{"compound": "Hf3In", "space_group": "Imm2", "method": "ML-r²SCAN", "ε″ (interband, 1 eV)": 37.0}
{"compound": "Ir2 La1 Ta1 Zn1", "space_group": "I-4m2", "method": "ML-r²SCAN", "ε″ (interband, 1 eV)": 32.0}
{"compound": "Mg6V5MoN12", "space_group": "P312", "method": "ML-r²SCAN", "ε″ (interband, 1 eV)": 8.2}
{"compound": "Al3 Au2 F1 Zr3", "space_group": "P-62m", "method": "ML-r²SCAN", "ε″ (interband, 1 eV)": 32.9}
{"compound": "LaPdGaP", "space_group": "P4/nmm", "method": "ML-r²SCAN", "ε″ (interband, 1 eV)": 11.6}
{"compound": "Al1 Mo1 V6", "space_group": "Pm-3", "method": "ML-r²SCAN", "ε″ (interband, 1 eV)": 68}
{"compound": "Ga1 Mn1 N2 Ni2 O4", "space_group": "P-3m1", "method": "ML-r²SCAN", "ε″ (interband, 1 eV)": 8.5}
{"compound": "Eu2 In1 O6 Zr1", "space_group": "P4/mmm", "method": "ML-r²SCAN", "ε″ (interband, 1 eV)": 0.97}
{"compound": "Mo1 Rh1 V6", "space_group": "Cmmm", "method": "ML-r²SCAN", "ε″ (interband, 1 eV)": 57}
{"compound": "Ga4 Ir3 Mg6 Ni1 Sc2", "space_group": "Amm2", "method": "ML-r²SCAN", "ε″ (interband, 1 eV)": 39.9}
{"compound": "Ga3 Ir1 Ni3 Pd2", "space_group": "P-62m", "method": "ML-r²SCAN", "ε″ (interband, 1 eV)": 37.6}
{"compound": "Ag2 La1 Sc2 Sn2", "space_group": "R-3m", "method": "ML-r²SCAN", "ε″ (interband, 1 eV)": 17.4}
{"compound": "Ca3 La3 O4 S8 Sn6", "space_group": "Cm", "method": "ML-r2SCAN+rVV10", "ε″ (interband, 1 eV)": 2.20}
{"compound": "Sr3AlInSb", "space_group": "Cmcm", "method": "ML-r²SCAN", "ε″ (interband, 1 eV)": 13.6}
{"compound": "Co2 La8 N1", "space_group": "C2/m", "method": "ML-r²SCAN", "ε″ (interband, 1 eV)": 40.7}
{"compound": "Pd1 Pt9 Rh2", "space_group": "P4/mmm", "method": "ML-r²SCAN", "ε″ (interband, 1 eV)": 53.0}